Learned estimates of DFT results for real and hypothetical materials (not simulated directly)

- GaTaO4 in P2/c, interstitial Cd: ML-r2SCAN, against HSE06's band edges deepest defect energy level (above the VBM or below the CBM, whichever is closer) 1.24 eV
- La2AlSe3 in Pmm2: ML-DFT-r2SCAN imaginary part of the interband dielectric function at 1.25 eV 8.8
- La5As2Te in I4/mcm: ML-DFT-r2SCAN estimated Eg^SOC 0.00 eV
- Ni2TaTe3 in P1: ML-r2SCAN+rVV10 energy change from FM to the most stable non-FM ordering -2 meV per magnetic atom